These calculated values have been blurred a little, so none is exact.

In approximate r²SCAN, the segregation energy (from the interior of In0.5Ga0.5P) associated with O in place of P at the interface of In0.5Al0.5P on In0.5Ga0.5P(001) (1.55×10¹⁴ per cm²) is about -0.92 eV.
Q: What is the approximate r²SCAN segregation energy (from the interior of Si) for B in place of Ge or Si at the interface of Si on Si0.75Ge0.25(001) (0.83×10¹⁴ per cm²) (remark: the alloy is an ordered stand-in)? A: about -0.1 eV.
The approximate r²SCAN number for the segregation energy (from the interior of Ge) of an interfacial Bi_Ge or Bi_Si defect in the Ge/Si(001) heterostructure (0.84×10¹⁴ per cm²) is about -0.1 eV.
The entry for the Sc-for-Ga or Sc-for-In substitution at the heterointerface of In0.5Ga0.5P on (001)-oriented GaAs (1.56×10¹⁴ per cm²) records the approximate HSE segregation energy (from the interior of In0.5Ga0.5P) as about 0.1 eV.
System: Sb incorporated on the N sublattice at the AlN-on-GaN(0001) interface (2.85×10¹⁴ per cm²); functional: approximate HSE; segregation energy (from the interior of GaN): 0.1 eV.
If you need the segregation energy (from the interior of Si0.75Ge0.25) for the Si0.75Ge0.25/Si(001) heterostructure with an interfacial Ge or Si atom replaced by C (1.69×10¹⁴ per cm²) (remark: the alloy is an ordered stand-in), approximate HSE gives about -0.11 eV.
Method: approximate HSE; property: segregation energy (from the interior of GaN); structure: As incorporated on the N sublattice at the AlN-on-GaN(0001) interface (2.85×10¹⁴ per cm²); value: 0.0 eV.
Entry for In in place of Ge or Si at the interface of Ge on Si(001) (1.69×10¹⁴ per cm²): approximate HSE segregation energy (from the interior of Ge) = about 0.04 eV.
Applied to the O interstitial at the interface between Si0.75Ge0.25 and the Si(110) substrate (1.19×10¹⁴ per cm²) (remark: the alloy is an ordered stand-in), approximate r²SCAN gives the segregation energy (from the interior of Si0.75Ge0.25) as 0.01 eV.
Q: What is the approximate HSE segregation energy (from the interior of Ge) for Zn in place of Ge at the interface of GaAs on Ge(001) (1.55×10¹⁴ per cm²)? A: about -0.59 eV.
With exchange and correlation described by approximate HSE, the segregation energy (from the interior of In0.5Al0.5As) for substitutional Mg on the Al, Ga or In site at the In0.5Al0.5As/In0.5Ga0.5As(001) heterointerface (1.44×10¹⁴ per cm²) is -0.15 eV.
The short answer is that the approximate r²SCAN segregation energy (from the interior of Si) for the H interstitial at the interface between Si0.5Ge0.5 and the Si(111) substrate (0.65×10¹⁴ per cm²) (remark: the alloy is an ordered stand-in) is 0.02 eV.
Note on the Sc-for-Al or Sc-for-Ga substitution at the heterointerface of Al0.5Ga0.5As on (001)-oriented GaAs (1.56×10¹⁴ per cm²): segregation energy (from the interior of GaAs) with approximate HSE is about 0.0 eV.
Estimated segregation energy (from the interior of Si) for the Si0.5Ge0.5/Si(110) heterostructure with an interfacial Ge or Si atom replaced by Bi (0.6×10¹⁴ per cm²) (remark: the alloy is an ordered stand-in) (approximate r²SCAN): 0.0 eV.
